Estimated by a model fitted to DFT

* cubic Laves phase NdPt2(110) with an orthorhombic V6Si5(011) overlayer: ML-r²SCAN+rVV10 interfacial work of separation 3.39 J/m²
* Im-3m Li(110) on R-3m LiPb(01-12): ML-r²SCAN+rVV10 interfacial work of separation 1.27 J/m²
* Fm-3m Ca(110) on Fm-3m Pd(110): ML-r²SCAN+rVV10 interfacial work of separation 3.74 J/m²
* I4/mcm Co2B(101) on Fddd TiSi2(111): ML-r²SCAN+rVV10 interfacial work of separation 4.17 J/m²
* pyrochlore Ca2Ta2O7(110) with a tetragonal HfO2(100) overlayer: ML-r²SCAN+rVV10 interfacial work of separation 1.88 J/m²
* orthorhombic PdGe(011) with an orthorhombic V6Si5(011) overlayer: ML-r²SCAN+rVV10 interfacial work of separation 2.43 J/m²
* cubic NaCl(100) with a tetragonal VNi3(101) overlayer: ML-r²SCAN+rVV10 (remark: this method failed a lab check: work of separation) interfacial work of separation 0.98 J/m²
* Ca(001) on MoN(10−10): ML-r²SCAN+rVV10 (remark: this method has passed no lab check, and failed one on pairs that react) interfacial work of separation 2.24 J/m²
* P42/mnm GeO2(100) on P-31m SrSb2O6(10-11): ML-r²SCAN+rVV10 interfacial work of separation 0.82 J/m²
* ε-ZnO2H2(010) with a β-TeO3(0001) overlayer: ML-r²SCAN+rVV10 interfacial work of separation 1.59 J/m²
* orthorhombic InVO4(010) with a hexagonal VB2(10-11) overlayer: ML-r²SCAN+rVV10 (remark: this method failed a lab check: work of separation) interfacial work of separation 1.51 J/m²
* cubic LaPb3(111) with a hexagonal Pt2Si3(0001) overlayer: ML-r²SCAN+rVV10 interfacial work of separation 1.71 J/m²